Learned estimates of DFT results for possibly hypothetical materials.

- Cu2NiSn (Pmmn), (021) surface: ML-r²SCAN surface formation energy 1.2 J m⁻²
- orthorhombic CaYGe3 (No. 63), (131)-oriented surface: ML-r²SCAN surface formation energy 0.6 J m⁻²
- Co7InV2 (Fm-3m), (211) surface: ML-r²SCAN surface formation energy 2.3 J m⁻²
- CuTa$_3$O$_8$ (Pmma), (201)-oriented surface: ML-r²SCAN surface formation energy 1.0 J m⁻²
- La$_4$Ta$_3$VO$_{12}$ (R$\bar{3}$), (0001)-oriented surface: ML-r²SCAN surface formation energy 1.2 J m⁻²
- Ba7Ti3O2 (Cmmm), (201) surface: ML-r²SCAN surface formation energy 0.4 J m⁻²
- AlPSeS$_3$ (P1), (011)-oriented surface: ML-r²SCAN+rVV10 surface formation energy 0.4 J m⁻²
- La2CuSn4 (R-3m), (11-20) surface: ML-r²SCAN+rVV10 surface formation energy 1.0 J m⁻²
- Sc$_6$P$_3$Se$_2$S (C2/m), (100)-oriented surface: ML-r²SCAN surface formation energy 0.7 J m⁻²
- K$_2$CuP (Cmcm), (110)-oriented surface: ML-r²SCAN+rVV10 surface formation energy 0.4 J m⁻²
- NaRh$_6$Sb$_4$ (P$\bar{6}$m2), (10$\bar{1}$0)-oriented surface: ML-r²SCAN surface formation energy 1.2 J m⁻²
- SiC (P6$_3$), (12$\bar{3}$0)-oriented surface: ML-r²SCAN surface formation energy 3.0 J m⁻²
- K$_3$V$_5$O$_{14}$ (P31m), (2$\bar{1}$$\bar{1}$2)-oriented surface: ML-r²SCAN surface formation energy 0.5 J m⁻²
- Zn2SrTeO6 (C2/m), (20-1) surface: ML-r²SCAN surface formation energy 0.9 J m⁻²
- GdLa15I48 (Cm), (010) surface: ML-r²SCAN+rVV10 surface formation energy 0.2 J m⁻²
- LaZnSbS (R$\bar{3}$m), (01$\bar{1}$5)-oriented surface: ML-r²SCAN+rVV10 surface formation energy 0.6 J m⁻²
- Mg2Ga3 (Fdd2), (010) surface: ML-r²SCAN surface formation energy 0.7 J m⁻²
- Na2CuAsSe4 (I-42m), (102) surface: ML-r²SCAN+rVV10 surface formation energy 0.4 J m⁻²
- Re$_2$O$_3$(PO$_4$)$_2$ (Pnma), (001)-oriented surface: ML-r²SCAN surface formation energy 0.6 J m⁻²
- K$_5$InSe$_4$ (P2$_1$/m), (110)-oriented surface: ML-r²SCAN+rVV10 surface formation energy 0.3 J m⁻²
- Y$_8$Zr$_3$TiNi$_3$Pd (Pm), (001)-oriented surface: ML-PBEsol surface formation energy 1.2 J m⁻²
- Y$_2$Pt (Pnma), (101)-oriented surface: ML-r²SCAN surface formation energy 1.2 J m⁻²
- Ba$_2$Ir$_2$In$_3$ (C2/m), (001)-oriented surface: ML-r²SCAN surface formation energy 0.7 J m⁻²
- Y$_2$Ti (P6$_3$/mmc), (10$\bar{1}$3)-oriented surface: ML-r²SCAN surface formation energy 1.1 J m⁻²